Li8N2Te in I4_1md, Cu_Li defect by ML-DFT-HSE06 (remark: further charges may be stable) → transition level above valence band (+1/0) 0.68 eV
Ca2TiO4 in Pnma, As_Ti defect by ML-r2SCAN with HSE06 band edges (remark: further charges may be stable) → transition level above valence band (+1/0) 4.05 eV
Tb4Si3S12 in P41212, Si on S's site by ML-DFT-HSE06 (remark: further charges may be stable; 4f levels left out) → transition level above valence band (+1/0) 1.74 eV
ordered ZnSnAs1.5P0.5 in C2, Al_Zn defect by ML-DFT-HSE06 (remark: further charges may be stable) → transition level above valence band (+1/0) 0.96 eV
Zr2O3(CO3) in C2/m, F_O defect by ML-DD-RSH-CAM (remark: further charges may be stable) → transition level above valence band (+1/0) 6.26 eV
SrScF5 in C2/c, F vacancy by ML-r2SCAN with HSE06 band edges (remark: further charges may be stable) → transition level above valence band (+1/0) 7.48 eV
ordered ZnBeSe0.5S1.5 in Pmn2_1, V_S defect by ML-r2SCAN with HSE06 band edges (remark: further charges may be stable) → transition level above valence band (+1/0) 1.62 eV
MgSnP2 in I-42d, Cr on Sn's site by ML-r2SCAN+rVV10 with HSE06 band edges (remark: further charges may be stable) → transition level above valence band (+1/0) 0.21 eV
TaGeIrPdO7 in P-31c, Ir on Ge's site by ML-r2SCAN with HSE06 band edges (remark: further charges may be stable) → transition level above valence band (+1/0) 0.69 eV
In2AlN3 in Cmc21, S on N's site by ML-r2SCAN with HSE06 band edges (remark: further charges may be stable) → transition level above valence band (+1/0) 2.04 eV
Ba3As14 in P2_1/c, Se_As defect by ML-DFT-HSE06 (remark: further charges may be stable) → transition level above valence band (+1/0) 1.11 eV
Sr2CuGaO3S in P4/nmm, Gd_Sr defect by ML-r2SCAN with HSE06 band edges (remark: further charges may be stable; 4f levels left out) → transition level above valence band (+1/0) 2.03 eV